Learned estimates of DFT results for known or invented materials (not first-principles results)

- Fr2KYbF6 [Fm-3m, No. 225], neutral vacant fluorine site, at the F-rich extreme: ML-DFT (r2SCAN) formation energy 5.09 eV
- CuHf4N3 [R-3m, No. 166], neutral vacant nitrogen site, at the N-rich extreme: ML-DFT (r2SCAN) formation energy 3.62 eV